NaEu(BH4)3 (I-4) by ML-r2SCAN => predicted smallest valence-to-conduction band separation at the same k-point 1.1 eV
C4H9F3Ba (P21/m) by ML-HSE06 => predicted smallest valence-to-conduction band separation at the same k-point 8.2 eV
orthorhombic In2AgCo2S4H (Aem2, #39) by ML-HSE06 => predicted smallest valence-to-conduction band separation at the same k-point 2.0 eV
orthorhombic Zn6K22Cs11Sb10P5 (Fmm2, #42) by ML-HSE06 => predicted smallest valence-to-conduction band separation at the same k-point 1.4 eV
cubic Ti3Hf2Ba30Se40 (Fm-3m, #225) by ML-r²SCAN+rVV10 => predicted smallest valence-to-conduction band separation at the same k-point 1.4 eV
rhombohedral CdMgO2 (R-3m, #166) by ML-HSE06+D3 => predicted smallest valence-to-conduction band separation at the same k-point 3.4 eV
monoclinic C10H10FPu2O2Nb (C2/c, #15) by ML-HSE06 => predicted smallest valence-to-conduction band separation at the same k-point 2.8 eV
trigonal NbTiYO6 (P-31c, #163) by ML-r2SCAN => predicted smallest valence-to-conduction band separation at the same k-point 3.9 eV
triclinic PtPdIrNaSe6 (P-1, #2) by ML-HSE06 => predicted smallest valence-to-conduction band separation at the same k-point 1.1 eV
orthorhombic Ga2Ba3N4 (Pnna, #52) by ML-r2SCAN => predicted smallest valence-to-conduction band separation at the same k-point 2.1 eV
monoclinic LuNaAs2O7 (C2, #5) by ML-HSE06 => predicted smallest valence-to-conduction band separation at the same k-point 5.7 eV
trigonal Mg2Li4SiSe2 (P-3m1, #164) by ML-r2SCAN => predicted smallest valence-to-conduction band separation at the same k-point 1.8 eV